RaSrFe4O8 (P-31m) / ML-r²SCAN+U (remark: without LO-TO splitting) / highest zone-center phonon frequency: 801 cm-1
Ir(SeO4)2 (C2/m) / ML-r²SCAN+rVV10 (remark: without LO-TO splitting) / highest zone-center phonon frequency: 985 cm-1
Pm2SiO4Se (Pbcm) / ML-r²SCAN (remark: without LO-TO splitting) / highest zone-center phonon frequency: 988 cm-1
CsK2ZnAgP2 (Cm) / ML-HSEsol (remark: without LO-TO splitting) / highest zone-center phonon frequency: 382 cm-1
Li3SbSe3 (Pna21) / ML-r²SCAN+rVV10 (remark: without LO-TO splitting) / highest zone-center phonon frequency: 360 cm-1
ZrRhP (Pnma) / ML-r²SCAN (remark: without LO-TO splitting) / highest zone-center phonon frequency: 372 cm-1
potassium antimonide (Fm-3m) / ML-r²SCAN+rVV10 (remark: without LO-TO splitting) / highest zone-center phonon frequency: 116 cm-1
AgZnAlF6 (P-31c) / ML-r²SCAN (remark: without LO-TO splitting) / highest zone-center phonon frequency: 611 cm-1